| crystal | symmetry | case | method | remark | result |
|---|---|---|---|---|---|
| YTiIr₂Ga | #119 | - | ML-r2SCAN meta-GGA | - | ωp 3.63 eV |
| cubic KMgF₃(100)/cubic GaN(110) interface | - | - | ML-r2SCAN+rVV10 with HSE06 band edges | - | valence band step from the substrate to the film -3.93 eV |
| Al₄As₂Se₃ | #43 | - | ML-r2SCAN+rVV10 | - | effective mass of electrons 0.37 m0 |
| (101̄2)-oriented AgAuNb₂S₄ surface | #164 | - | ML-RPBE | - | RPBE adsorption energy of H -0.17 eV |
| Ba₄ZnTiNb₂O₁₂ | #166 | - | ML-HSE06 hybrid DFT | - | estimated energy band gap 4.12 eV |
| amorphous Ge26Se22Y14Te38 | - | - | ML-HSE06 hybrid DFT | a learned potential made the glass | estimated band gap excluding tail states 1.71 eV |
| cubic BaO(100)/orthorhombic MgB₇(001) interface | - | - | ML-r2SCAN+rVV10 with HSE06 band edges | - | valence band step from the substrate to the film -1.63 eV |
| Ag₂Be₉S₁₀ | #115 | carriers: electrons | ML-HSE06 with spin-orbit coupling where it matters, over all directions | - | effective mass of electrons 0.57 m0 |
| TiCu₅In₂ | #123 | - | ML-r2SCAN meta-GGA | - | estimated energy band gap 0.00 eV |
| Au4Zn4Sn | I4/m | neutral Au vacancy, Au-rich | ML-r2SCAN meta-GGA | - | ΔEf 0.58 eV |
| BaCaAg2As2 | P-3m1 | - | ML-HSE06 hybrid DFT | - | electronic dielectric constant 12.4 |
| C₈H₁₂N₂S₂Pb₂ | #36 | - | ML-r2SCAN+rVV10 | - | effective mass (holes) 1.32 m0 |
| (130)-oriented Ti₄GaO₂ surface | #63 | - | an ML model of the study of adsorption in HSE06 (starting from r2SCAN's structures) | - | N adsorption energy (HSE06) -2.52 eV |
| cubic ScAuSn(110) on top of cubic Si(110), lattice match 2 | - | - | ML-r2SCAN+rVV10 | this method failed a lab check | ideal work of separation (W_sep) 2.26 J/m2 |
| (101)-oriented ordered BeTe₀.₆Se₀.₄ surface | #5 | - | ML-r2SCAN+rVV10 | - | ionisation energy 5.80 eV |
| V₂FeSn | #131 | - | ML-r2SCAN meta-GGA | - | K0 125 GPa |